Machine-learning estimates, not calculations

surrogate HSE06 predicts that a C_i interstitial next to a F_i interstitial in monoclinic HfO2 (remark: shallow levels aren't counted) has a transition level above valence band (-3/-4) of 5.62 eV.